Surrogate-model predictions for materials that may not exist (not first-principles results).

At the ML-r2SCAN level, Ta4Os2C2N (Pbcn) shows a bulk resistivity at room temperature of 62 μΩ·cm. At the ML-r2SCAN level, Tb4ZrMn15 (R-3m) shows a bulk resistivity at room temperature of 152 μΩ·cm. At the ML-PBEsol level, CaCuAl (P-6m2) shows a bulk resistivity at room temperature of 14 μΩ·cm. At the ML-r2SCAN level, ordered LaIn0.25Al0.75 (R-3m) shows a bulk resistivity at room temperature of 54 μΩ·cm. At the ML-r2SCAN level, Mg2Pd5As (Pbam) shows a bulk resistivity at room temperature of 30 μΩ·cm. According to ML-r2SCAN, Hg7MoPt8S14 (P1) has a bulk resistivity at room temperature of 91 μΩ·cm. At the ML-r2SCAN level, ZrTc4Ge2 (Cmmm) shows a bulk resistivity at room temperature of 46 μΩ·cm. According to ML-r2SCAN, La5Al9 (R-3m) has a bulk resistivity at room temperature of 81 μΩ·cm.